Crystal; Symmetry; Method; Remark; Result
IrPd on amorphous Al2O3; -; ML-r2SCAN; a learned potential made the glass; work of separation W_sep without relaxation 1.06 J/m2
silicon(111) contacted by Pt2Ga3; -; ML-r2SCAN; -; specific interfacial energy 0.44 J/m2
aluminum nitride (10-10) contacted by MoRh3; -; ML-r2SCAN; -; specific interfacial energy 2.60 J/m2
Na2Fe2W3S12; Pbcn, #60; ML-r2SCAN; -; incompressibility 20.3 GPa